formula & symmetry & functional & valence-band spin-splitting energy [meV] \\
\hline
TlH5As2O8 & Cm & ML-r2SCAN+SOC & 1.42 \\